Task: estimate the ML-r2SCAN+U and HSE06 result for manganese(II) phosphate fluoride (Mn₂(PO₄)F) [Pna2₁, orthorhombic].
Answer: electronic permittivity 2.76

Q: What does ML-r2SCAN+rVV10 and HSE06 give for K₃GdBr₆ [P2₁/c, monoclinic]?
A: The electronic permittivity is 2.69.

Task: estimate the ML-HSE06, on the structure from r2SCAN+U result for Ga₂Fe₄Te₂SeO₁₈ [Pbca, orthorhombic].
Answer: electronic permittivity 4.43

Task: estimate the ML-r²SCAN result for Rb2GeTe3O12 [R-3m].
Answer: electronic permittivity by r2SCAN 3.61